C6FeKN6Sc [P-31c] / ML-DFT-r2SCAN / intensity of the strongest IR band 5852 km/mol